Neural-network predictions for known or invented materials.

ML-r2SCAN+rVV10 run on hexagonal BaIn₂P₂ (P6₃/mmc), at T = 300 K finished: κ_lat without phonon-isotope scattering = 7 W/m-K
ML-r2SCAN meta-GGA run on monoclinic Sr₄BiPt₄O₁₁ (C2), temperature: 300 finished: Tr(κL)/3 of the isotopically pure material at 300 K (BTE, r2SCAN functional) = 2.3 W/m-K
ML-r2SCAN meta-GGA run on orthorhombic KLiBaF₄ (Cmcm), at T = 300 K finished: κ_lat without phonon-isotope scattering = 1.8 W/m-K
ML-r2SCAN meta-GGA run on Sc3Se5 (C2/m) finished: Tr(κL)/3 of the isotopically pure material at 300 K (BTE, r2SCAN functional) = 4 W/m-K
ML-r2SCAN meta-GGA run on K5Rb3Mg5H18 (Cmce), at 300 K finished: κ_lat without phonon-isotope scattering = 2.2 W/m-K
ML-r2SCAN meta-GGA run on trigonal YCo₃O₆ (P3̄m1), temperature: 300 finished: Tr(κL)/3 of the isotopically pure material at 300 K (BTE, r2SCAN functional) = 34 W/m-K
ML-r2SCAN meta-GGA run on monoclinic Ba₃Al₃N₅ (C2/c) finished: Tr(κL)/3 of the isotopically pure material at 300 K (BTE, r2SCAN functional) = 2.9 W/m-K
ML-r2SCAN+rVV10 run on hexagonal Cs₃W₂Cl₉ (P6₃/mmc), at T = 300 K finished: κ_lat without phonon-isotope scattering = 0.6 W/m-K
ML-r2SCAN+U run on tetragonal Sr₂TiO₄ (P4₃22), at T = 300 K finished: κ_lat without phonon-isotope scattering = 2.5 W/m-K
ML-r2SCAN meta-GGA run on triclinic La₃DySe₂S₄ (P1̄), at T = 300 K finished: κ_lat without phonon-isotope scattering = 2.3 W/m-K
ML-r2SCAN+rVV10 run on orthorhombic La₂O₃ (Fddd), temperature: 300 finished: Tr(κL)/3 of the isotopically pure material at 300 K (BTE, r2SCAN functional) = 4 W/m-K
ML-r2SCAN+rVV10 run on cubic Mg₃BiH (Pm3̄m), temperature: 300 finished: Tr(κL)/3 of the isotopically pure material at 300 K (BTE, r2SCAN functional) = 2.8 W/m-K